Ge0.24Si0.06Te0.57S0.13 glass by ML-r2SCAN+D3 (remark: a learned potential made the glass) → estimated gap without tail states 1.07 eV
Sc7YO12(101) surface (C2/c, No. 15) by ML-DFT (r2SCAN) → surface energy 1.12 J/m2
BaSeO3·6H2O (R3, No. 146) by ML-r2SCAN+rVV10 (remark: without LO-TO splitting) → top optical phonon 3482 cm-1
CuAu(101) bonded to rock salt-structured HfC(001) by ML-r2SCAN+rVV10 (remark: this method failed a lab check) → work of separation 2.22 J/m²
Ba4Pt3Ag (Pmm2) by ML-DFT (r2SCAN) → shear modulus 16.9 GPa
DyRuSi2 (P21/m, No. 11) by ML-DFT (r2SCAN) → energy of formation -0.90 eV/atom
In0.09Ge0.21Se0.7 glass by ML-r2SCAN+rVV10 (remark: a learned potential made the glass) → Young's modulus 17.2 GPa
La2ZrMoP4(110) surface (P2/c, No. 13) by ML-DFT (r2SCAN) → surface energy 0.95 J/m2
Hf3Si2 on SiGe(001) by ML-DFT (r2SCAN) → interface energy 1.02 J/m²
P in Cu at 550 K by ML-DFT (r2SCAN) → free energy of segregation to grain boundaries -0.87 eV
Lu3Ag3Bi4 (I-43d) by ML-r2SCAN, quasi-harmonic to first order → mean linear thermal expansion at 300 K by r2SCAN 17.2 10⁻⁶/K
skutterudite YRu4P12 by ML-DFT (r2SCAN) → plasma frequency 1.70 eV